Rough figures, taken from calculations and perturbed at random

Calculations on the Si_i–Au_Si center in diamond cubic Si (#227) with approximate HSE06 yield an E_bind (isolated defects minus complex) for n-type limit, EF = Ec of 3.18 eV.
Calculations on B on C's site next to N on C's site in 4H-SiC (P63mc) with approximate HSE06 yield an E_bind (isolated defects minus complex) for p-type limit, EF = Ev of -0.42 eV.
With approximate HSE06, we obtain for Sc on Hf's site next to interstitial H in HfO2 (Pca21) an E_bind (isolated defects minus complex) for neutral defects of 4.99 eV.
Calculations on the Cl_O–C_O center in m-ZrO2 with approximate HSE06 (remark: a level of C_O–Cl_O may be missing) yield an E_bind (isolated defects minus complex) for (C_O–Cl_O)³⁺ from C_O²⁺ + Cl_O¹⁺ of 0.41 eV.
Calculations on the Ti_Hf–Ga_Hf center in ordered Hf0.5Zr0.5O2 (#7) (ordered alloy) with approximate HSE06 yield an E_bind (isolated defects minus complex) for (Ga_Hf–Ti_Hf)³⁻ from Ga_Hf¹⁻ + Ti_Hf²⁻ of -0.04 eV.
With approximate HSE06, we obtain for C on O's site next to F on O's site in β-Ga2O3 (C2/m) an E_bind (isolated defects minus complex) for (C_O–F_O)¹⁻ from C_O²⁻ + F_O¹⁺ of 1.49 eV.